Estimates, from a fitted model

# ML-estimated band gap [eV]; ML-estimated volume per atom [Å³]; ML-estimated melting point [K]; ML-estimated modulus of rigidity [GPa]
LaO2 4.47 14.99 2513 61
NdKSe4Ag2Pd 1.15 24.6 1184 16.9
Ag2HgSiSe4 1.55 25.1 1050 14.5
NaAuBr4 1.97 30.3 474 5.1
YPtSb0.95Nb0.05O6 2.39 12.49 1845 68
GeIn6Te10 (P3221, #154) 0.93 34.4 911 12.3
Na2Sn2Hg3Se8 1.81 28.7 825 9.8
K0.3Rb0.7Zn2BBr2O3 5.87 22.8 1029 12.5
Sr2CaGa2As4 0.94 25.1 1496 29.7
CsCuI3 1.45 39.7 706 6.0
Ce0.96Y0.04S2 1.75 22.5 1880 39.2
SrLiYSe3 2.97 24.9 1612 27.4
SrBrCl 6.66 28.6 1027 15.4
CsI0.9Ru0.1 3.18 48.2 829 6.2
InHg4As3.4Br2.6 1.62 27.4 686 13.0
Rb2TeI2Br4 1.67 37.9 822 6.9